Approximate values: calculated results with some random noise added.

For reference, the approximate HSE06 transition level ε(+5/+3) measured from the VBM for the N<sub>O</sub>–Ti<sub>In</sub> complex in bixbyite In<sub>2</sub>O<sub>3</sub> (Ia-3, cubic) (remark: N_O–Ti_In(+5) may not be converged) is 0.58 eV.
If you need the bulk-to-interface segregation energy ΔE<sub>seg</sub> (Al<sub>0.5</sub>Ga<sub>0.5</sub>As bulk reference) for Sb in place of As at the interface of Al0.5Ga0.5As on GaAs(001) (1.56×10¹⁴ per cm²), approximate HSE06 gives about -0.02 eV.
With exchange and correlation described by approximate r2SCAN, the transition level ε(+4/+3) measured from the VBM for N on O's site next to Y on Al's site in alpha-Al2O3 (R-3c) (remark: N_O–Y_Al(+4) may not be converged; the host may rearrange around N_O–Y_Al(+3); the host may rearrange around N_O–Y_Al(+4)) is -0.4 eV.
For substitutional P on the N site at the Al<sub>0.25</sub>Ga<sub>0.75</sub>N/GaN(0001) interface (0.71×10¹⁴ per cm²), the bulk-to-interface segregation energy ΔE<sub>seg</sub> (GaN bulk reference) at the approximate r2SCAN level of theory is -0.1 eV.
At the approximate r2SCAN level, the E<sub>form</sub>(vacancy) for migration of the Nb<sub>Pt</sub>–V<sub>Pt</sub> pair in Pt (remark: The lowest form has the vacancy as far from the guest as the definition allows, so they may repel, and be kept together only by the definition) is about 0.87 eV.
With the approximate HSE06 + SOC functional, the E<sub>c</sub>(second layer) - E<sub>c</sub>(first layer) for ZnTe/CdS0.6875Te0.3125 on ZnTe(001) works out to about -1.05 eV.
Turning to HfS2 on GeBi2Te4 (remark: this method failed a lab check: barrier for holes), the approximate r²SCAN+rVV10 with HSE06 band edges E<sub>v</sub>(bottom layer) - E<sub>v</sub>(top layer) amounts to 2.10 eV.
The approximate r2SCAN number for the relative energy of the most stable configuration found at 4.36 Å separation (q = -2, closest pair set to zero) of the B<sub>Si</sub>–Sc<sub>Si</sub> complex in 4H-SiC (P6<sub>3</sub>mc, hexagonal) is 0.02 eV.
Applied to Sb on Si's site next to Sn on Si's site in diamond cubic Si (Fd-3m), approximate r2SCAN gives the relative energy of the most stable configuration found at 3.85 Å separation (q = +1, closest pair set to zero) as 0.2 eV.
In this work, the migration energy in the (0 0 1) plane for diffusion of interstitial Cu in rhombohedral TaLiO<sub>3</sub> (q = +2, unpaired electrons: 1) at the approximate r2SCAN level is 0.7 eV.
